Estimates, from a fitted model

ML-estimated bandgap [eV]
Ba2Si3Au: 0.29
Gd2Lu6GeSe2S12: 2.15
AgAl5Te8: 1.92
AsTeRu: 0.80
Al6S7: 2.45
Rb6AgBiP8S25: 2.32
Hf2KZr3N7: 2.05
CeB66: 1.01
K3TaTe4: 1.87
KCd4In5Se12: 1.70
As2S: 1.77
Sr2PbS4: 1.76
Sr2GaSbSe5: 1.94
La5P2S9Cl3: 3.15
Sb2S1.8Se1.2: 1.39
Sr2GeS4: 3.11